Surrogate-model predictions

α-aluminium oxide (R-3c, No. 167), substitutional indium impurity at the aluminum site adjacent to the fluorine interstitial by ML-HSE06 (remark: shallow levels aren't counted) => transition level ε(-1/-3) measured from the VBM 7.97 eV
4H-carborundum (P6_3mc, No. 186), substitutional oxygen impurity at the carbon site adjacent to a substitutional tin impurity at the carbon site by ML-predicted HSE06 (remark: shallow levels aren't counted) => transition level ε(+2/0) measured from the VBM 1.84 eV
hafnon (hafnium(IV) silicate), substitutional sodium impurity at the hafnium site adjacent to a substitutional rhenium impurity at the hafnium site by estimated HSE06 (remark: shallow levels aren't counted) => transition level ε(-4/-6) measured from the VBM 7.11 eV
cassiterite (tin(IV) oxide), substitutional carbon impurity at the oxygen site adjacent to the hydrogen interstitial by ML-estimated HSE06 (remark: shallow levels aren't counted) => transition level ε(+5/+3) measured from the VBM 0.97 eV